{"compound": "C16F17ClS2", "space_group": "P-1, #2", "method": "ML-r2SCAN+rVV10", "effective mass of electrons [mₑ]": 5.6}